{"formula": "Cs₂MgGeO₄(010) slab", "sg": "Pc, No. 7", "xc": "ML-r2SCAN meta-GGA", "ionization potential [eV]": 3.95}
{"formula": "normal spinel MgIn₂S₄(211) slab", "xc": "ML-r²SCAN+rVV10", "ionization potential [eV]": 5.86}
{"formula": "Cd₅TePo₄(112̄0) slab", "sg": "R3m, No. 160", "xc": "ML-r2SCAN meta-GGA", "ionization potential [eV]": 5.21}
{"formula": "In2SbSeS", "sg": "P-3m1", "case": "(0001) surface", "xc": "ML-r²SCAN+rVV10", "ionization potential [eV]": 5.34}
{"formula": "BaZn₂P₂(011̄1) slab", "sg": "P3̄m1, No. 164", "xc": "ML-r2SCAN meta-GGA", "ionization potential [eV]": 3.47}
{"formula": "KNaMgGeO4", "sg": "Pca21", "case": "(110) surface", "xc": "ML-r2SCAN meta-GGA", "ionization potential [eV]": 4.32}
{"formula": "Ga₄As₂Se₃(101̄) slab", "sg": "C2/m, No. 12", "xc": "ML-r²SCAN+rVV10", "ionization potential [eV]": 5.55}
{"formula": "spinel Y₂MgTe₄(100) slab", "xc": "ML-r2SCAN meta-GGA", "ionization potential [eV]": 5.59}
{"formula": "CsNiNO4", "sg": "R-3", "case": "(0001) surface", "xc": "ML-r2SCAN meta-GGA", "ionization potential [eV]": 3.28}
{"formula": "Ga₂Al₂GeSb₂Te(301̄) slab", "sg": "C2, No. 5", "xc": "ML-r²SCAN+rVV10", "ionization potential [eV]": 4.94}
{"formula": "BaGdCl₅(111) slab", "sg": "C2/c, No. 15", "xc": "ML-r2SCAN meta-GGA", "ionization potential [eV]": 7.60}
{"formula": "KNa₂P(111) slab", "sg": "Fm3̄m, No. 225", "xc": "ML-r2SCAN meta-GGA", "ionization potential [eV]": 1.95}
{"formula": "KAlC2F8", "sg": "P21/m", "case": "(001) surface", "xc": "ML-r2SCAN meta-GGA", "ionization potential [eV]": 7.97}
{"formula": "K₂Sr₈Te₉(001) slab", "sg": "P2/m, No. 10", "xc": "ML-r²SCAN+rVV10", "ionization potential [eV]": 2.95}
{"formula": "LaInSe₂(111̄) slab", "sg": "P2₁/m, No. 11", "xc": "ML-r2SCAN meta-GGA", "ionization potential [eV]": 4.51}
{"formula": "Na₄TlY₃O₈(101̄4) slab", "sg": "R3̄m, No. 166", "xc": "ML-r2SCAN meta-GGA", "ionization potential [eV]": 4.67}
{"formula": "Ag2ZnSiSe4", "sg": "Pc", "case": "(010) surface", "xc": "ML-r²SCAN+rVV10", "ionization potential [eV]": 5.88}
{"formula": "MoO2Br2", "sg": "Cm", "case": "(001) surface", "xc": "ML-r²SCAN+U", "ionization potential [eV]": 7.27}
{"formula": "Li₄HfTe₄(001) slab", "sg": "I4̄2m, No. 121", "xc": "ML-r²SCAN+rVV10", "ionization potential [eV]": 6.01}
{"formula": "MgSrTa₄O₁₂(010) slab", "sg": "Cmmm, No. 65", "xc": "ML-r2SCAN meta-GGA", "ionization potential [eV]": 6.99}
{"formula": "Be₂C(101̄0) slab", "sg": "P6₃mc, No. 186", "xc": "ML-r2SCAN meta-GGA", "ionization potential [eV]": 3.68}
{"formula": "Tl₂Cu₂USe₄(102̄) slab", "sg": "C2/m, No. 12", "xc": "ML-r²SCAN+rVV10", "ionization potential [eV]": 4.29}
{"formula": "Zn₂SeS(112̄0) slab", "sg": "P3m1, No. 156", "xc": "ML-r2SCAN meta-GGA", "ionization potential [eV]": 6.10}
{"formula": "SnO₂(100) slab", "sg": "P4₂/mnm, No. 136", "xc": "ML-r2SCAN meta-GGA", "ionization potential [eV]": 8.10}
{"formula": "SrYMgTaO₆(010) slab", "sg": "P1̄, No. 2", "xc": "ML-r2SCAN meta-GGA", "ionization potential [eV]": 6.00}
{"formula": "Rb₃La₂YSe₆(11̄0) slab", "sg": "P1̄, No. 2", "xc": "ML-r²SCAN+rVV10", "ionization potential [eV]": 4.60}
{"formula": "NaBiNb4O12", "sg": "I4/mmm", "case": "(101) surface", "xc": "ML-r²SCAN+rVV10", "ionization potential [eV]": 6.92}
{"formula": "Zn2FeAsO6", "sg": "P21/m", "case": "(10-1) surface", "xc": "ML-r2SCAN meta-GGA", "ionization potential [eV]": 6.08}
{"formula": "HgGa₂SiP₄(110) slab", "sg": "Pmn2₁, No. 31", "xc": "ML-r2SCAN meta-GGA", "ionization potential [eV]": 5.51}
{"formula": "Be2TiO4", "sg": "Pc", "case": "(010) surface", "xc": "ML-r2SCAN meta-GGA", "ionization potential [eV]": 7.57}
{"formula": "NaIn₂I₃(101) slab", "sg": "Pnma, No. 62", "xc": "ML-r²SCAN+rVV10", "ionization potential [eV]": 4.99}
{"formula": "Sr₃Lu₂O₆(001) slab", "sg": "I4/mmm, No. 139", "xc": "ML-GGA-PBEsol", "ionization potential [eV]": 4.47}